Estimated by a model fitted to DFT

{"compound": "wurtzite GaN", "system": "Hf on Ga's site next to Zr on Ga's site", "method": "ML-predicted HSE06", "stabilization energy of the pair in Hf_Ga(+1) + Zr_Ga(+1) + e⁻ → Hf_Ga–Zr_Ga(+1) [eV]": -0.19}
{"compound": "zinc-blende InP", "space_group": "F-43m", "system": "first-neighbour pair formed by Sr occupying one In site and Nb on the In sublattice", "method": "ML-predicted HSE06", "binding energy (attraction positive) for Nb_In(+1) + Sr_In(-1) → Nb_In–Sr_In(0) [eV]": 0.44}
{"compound": "β-Si3N4", "system": "Ge on Si's site next to Zn on Si's site", "method": "ML-predicted HSE06", "remark": "shallow levels aren't counted", "-1/-2 charge-state transition energy above the VBM [eV]": 1.54}
{"compound": "wurtzite aluminum nitride", "space_group": "No. 186", "system": "complex of oxygen incorporated on the nitrogen sublattice and the vanadium interstitial", "method": "estimated DFT-HSE06", "remark": "shallow levels aren't counted", "transition level below conduction band (0/-1) [eV]": 0.5}
{"compound": "4H-SiC", "space_group": "P63mc", "system": "nearest-neighbor pair of Sc replacing a Si atom and substitutional Cl on the C sublattice", "method": "estimated HSE06", "binding energy (positive if they attract) (Fermi level at mid-gap) [eV]": 2.28}
{"compound": "anatase TiO2", "space_group": "I41/amd", "system": "one S atom in place of a host O atom paired with P at a site normally held by Ti at nearest-neighbour distance", "method": "ML-estimated HSE06", "remark": "shallow levels aren't counted", "position of the +5/+3 level above the VBM [eV]": 1.99}
{"compound": "monoclinic HfO2", "system": "C_Hf-Mn_i complex", "method": "ML-HSE06", "remark": "shallow levels aren't counted", "transition level above valence band (+2/+1) [eV]": 2.52}
{"compound": "cuprite Cu2O", "system": "Ga_Cu-La_Cu complex", "method": "surrogate HSE06", "binding energy (positive if they attract) (Ga_Cu(0) + La_Cu(+2) → Ga_Cu–La_Cu(+2)) [eV]": 0.26}
{"compound": "CuAu-type InGaAs2", "system": "nearest-neighbor pair of a Te atom occupying an As site and Nb replacing a Ga atom, an ordered alloy", "method": "surrogate HSE06", "neutral binding energy [eV]": 0.26}
{"compound": "α-Al2O3", "system": "C_Al substitution next to interstitial copper", "method": "estimated HSE06", "remark": "shallow levels aren't counted", "transition level for +1/0 relative to the VBM [eV]": 4.16}
{"compound": "ZrO2", "space_group": "P42/nmc", "system": "Mo interstitial [+2], tetragonal", "method": "ML-estimated HSE06", "diffusion barrier [eV]": 2.26}
{"compound": "Hf0.5Zr0.5O2 in hafnia's polar orthorhombic form, with Hf and Zr in alternate (001) planes", "system": "P at a site normally held by Hf immediately neighbouring Ga substituting for Hf", "method": "estimated HSE06", "remark": "shallow levels aren't counted", "location of ε(0/-2) above the valence band edge [eV]": 4.42}
{"compound": "silicon", "system": "Ga replacing a Si atom next to Mg at a Si site", "method": "ML-HSE06", "remark": "shallow levels aren't counted", "ε(0/-1) − E_V [eV]": 0.44}
{"compound": "α-quartz SiO2", "system": "Na_Si substitution beside Mg at a Si site", "method": "ML-HSE06", "binding energy (positive if they attract) (Mg_Si(-1) + Na_Si(-1) → Mg_Si–Na_Si(-2)) [eV]": 2.15}
{"compound": "rutile SnO2", "system": "Ca_Sn substitutional defect in the first coordination shell of In on the Sn sublattice", "method": "estimated HSE06", "binding energy for all-neutral constituents [eV]": 0.95}
{"compound": "rhombohedral LaAlO3", "space_group": "R-3c", "system": "Sc on the La site next to Ti on the Al site", "method": "ML-predicted HSE06", "pair binding energy (Sc_La(+1) + Ti_Al(+1) → Sc_La–Ti_Al(+2)) [eV]": -0.01}
{"compound": "2H-WSe2", "space_group": "P63/mmc", "system": "complex of an Al_W substitution and a niobium atom occupying a tungsten site", "method": "surrogate HSE06", "remark": "shallow levels aren't counted", "depth of the -1/-2 level below the CBM [eV]": 0.74}
{"compound": "bulk 2H-WS2", "system": "O occupying one S site adjacent to substitutional Be on the W site", "method": "estimated HSE06", "remark": "shallow levels aren't counted", "thermodynamic -2/-3 level above the valence band [eV]": 1.13}
{"compound": "GaP", "space_group": "F-43m", "system": "migration of interstitial W, zinc-blende, charge +2", "method": "ML-estimated HSE06", "kinetic barrier to long-range diffusion [eV]": 1.29}
{"compound": "wurtzite BeO", "system": "substitutional Cl on the O site directly beside one Y atom in place of a host Be atom", "method": "ML-estimated HSE06", "stabilization energy of the pair in Cl_O(-1) + Y_Be(-1) → Cl_O–Y_Be(-2) [eV]": 2.13}
{"compound": "C", "space_group": "Fd-3m", "system": "nearest-neighbor pair of a Ni atom at an interstitial site and an extra, interstitial Ni atom", "method": "estimated HSE06", "fixed-charge binding energy (q = -1) [eV]": 1.31}
{"compound": "zircon, ZrSiO4", "system": "Hf at a site normally held by Si in the first coordination shell of the Sc-on-Zr substitution", "method": "ML-HSE06", "charge-conserving binding energy for Hf_Si(+1) + Sc_Zr(0) → Hf_Si–Sc_Zr(+1) [eV]": 0.36}
{"compound": "A-type La2O3", "system": "Mg_La-N_O pair", "method": "surrogate HSE06", "binding energy associated with Mg_La(-1) + N_O(+2) → Mg_La–N_O(+1) [eV]": 1.02}
{"compound": "InGaZnO4", "space_group": "P2/m", "system": "Zn at a site normally held by Ga and the Fe_In substitutional defect on neighbouring sites, an ordered alloy", "method": "ML-HSE06", "binding energy (positive if they attract) (Fermi level at mid-gap) [eV]": 0.05}